Output of a DFT surrogate for possibly hypothetical materials.

ML-r2SCAN+rVV10 predicts that a-Ge0.92Ca0.08O0.557N0.909 (remark: a learned potential made the glass) has a mass density of 4.6 g/cm³.
ML-r2SCAN+rVV10 predicts that amorphous Al47B43Ge10 oxide (remark: a learned potential made the glass) has a mass density of 2.8 g/cm³.
ML-r2SCAN+rVV10 predicts that amorphous Si89Al11 oxynitride with 40% N (remark: a learned potential made the glass) has a mass density of 2.7 g/cm³.
ML-r2SCAN+rVV10 predicts that amorphous Pt39La28Si18Na15 oxide (remark: a learned potential made the glass) has a mass density of 6.3 g/cm³.
ML-r2SCAN+rVV10 gives amorphous Ge35Te53Se12 (remark: a learned potential made the glass) a mass density of 5.2 g/cm³.
ML-r2SCAN+rVV10 predicts that amorphous 66.3ZrO2·30.1HfO2·3.6Nb2O5 (remark: a learned potential made the glass) has a mass density of 6.6 g/cm³.
ML-r2SCAN+rVV10 gives amorphous Ge28Si15S44Se13 (remark: a learned potential made the glass) a mass density of 3.1 g/cm³.
ML-r2SCAN+rVV10 gives amorphous Sc58Ga31In11 oxide (remark: a learned potential made the glass) a mass density of 4.6 g/cm³.
ML-r2SCAN+rVV10 gives a-Y56As44 (remark: a learned potential made the glass) a mass density of 5.2 g/cm³.
ML-DFT-r2SCAN gives K61Si32P7 amorphous alloy (remark: a learned potential made the glass) a mass density of 2.7 g/cm³.
ML-r2SCAN+rVV10 gives amorphous 75B2O3·22Al2O3·3K2O (remark: a learned potential made the glass) a mass density of 2.1 g/cm³.
ML-r2SCAN+rVV10 predicts that a-Al25Sb22Se21S32 (remark: a learned potential made the glass) has a mass density of 3.9 g/cm³.